To the reader: each result here is what a machine-learned model estimates the named functional would give, not a calculation or measurement. Some random noise has been added.

In ML-r2SCAN, the minimum segregation energy (interface minus semiconductor interior, at the most favourable site) associated with the Ta5B6/Si(110) heterointerface hosting one C atom in place of a host Si atom (remark: an idealized interface) is -1.0 eV.
Within ML-r2SCAN, the segregation energy (best interface site versus semiconductor bulk, negative values favour pile-up) for Y on Si(111) with Te substituting for Si at the interface (remark: an idealized interface) comes to -3.91 eV.
Density functional theory with ML-r2SCAN puts the segregation energy (negative when the best interface site is more stable than a site inside the semiconductor) for interstitial Sc at the plane of contact between VIr3 and SiGe(110) (remark: an idealized interface) at about -2.5 eV.
Checked the ML-r2SCAN segregation energy per dopant atom for a single Zn atom replacing Si at the interface between Au and Si(001) (remark: an idealized interface) and got about -1.0 eV.
Entry for an interstitial C atom at the junction of YSb (rock salt) and Ge(001) (remark: an idealized interface): ML-r2SCAN best-site segregation energy (interface minus semiconductor interior) = -2.3 eV.
Evaluating the interface segregation energy (referenced to the dopant inside the semiconductor, negative if the best interface site attracts it) for an interstitial Pd atom at an interface site in the ScPt (relaxed from COD 1523662)/SiGe(001) stack (remark: an idealized interface) with ML-r2SCAN gives -1.2 eV.
[ML-r2SCAN] The dopant segregation energy for an interstitial Cr atom at the plane of contact between amorphous Sc0.9Hf0.1O1.55 and Si(001) (remark: an idealized interface; a learned potential made the glass) is about 0.9 eV.
For an interface between Pb and Si(110) containing an interstitial F atom (remark: an idealized interface), the best-site segregation energy expected from ML-r2SCAN is -2.6 eV.
According to ML-r2SCAN, the interfacial segregation energy for P on the Si sublattice at the interface of RhSn on Si(111) (remark: an idealized interface) equals -0.6 eV.
ML-r2SCAN predicts the segregation energy (negative when the best interface site is more stable than a site inside the semiconductor) for an interstitial Fe atom at the interface of NbSi2 on SiGe(001) (remark: an idealized interface) to be -4.12 eV.
According to ML-r2SCAN, the segregation energy (final minus initial energy as the dopant leaves the semiconductor interior for the best interface site) for the Be_Si substitutional defect placed at the Cr-on-Si(111) interface (remark: an idealized interface) equals -2.0 eV.
Going by ML-r2SCAN, the energy of segregation (dopant at the optimal interface site minus dopant in the semiconductor) for substitutional As at the Si(001) face beneath a layer of amorphous ErLaO3 (remark: an idealized interface; a learned potential made the glass) should be about -0.9 eV.
The short answer is that the ML-r2SCAN segregation energy for an extra Ru atom between lattice sites at the plane of contact between amorphous Y0.9Hf0.1O1.55 and SiGe3(001) (remark: an idealized interface; a learned potential made the glass) is -0.37 eV.
